Surrogate-model predictions for known or invented materials (not simulated directly):

Compound, Symmetry, Functional, G-modulus [GPa]
orthorhombic W4GeSi5, "Pmma, no. 51", ML-r²SCAN, 174
tetragonal TiWP, "P4/nmm, no. 129", ML-r²SCAN, 108
triclinic LaTiSbPt2O10, "P-1, no. 2", ML-r²SCAN, 63
orthorhombic Y2CuSn3, "Fmmm, no. 69", ML-r²SCAN, 32.0
monoclinic Hf2TiS6, "C2/m, no. 12", ML-r2SCAN+rVV10, 25.9
monoclinic MnV2Se4S2, "Cm, no. 8", ML-r²SCAN, 20.1
orthorhombic Nb3V3SiSnSe16, "Cmcm, no. 63", ML-r2SCAN+rVV10, 21.7
monoclinic Zr2CoBe, "C2/m, no. 12", ML-r²SCAN, 35.4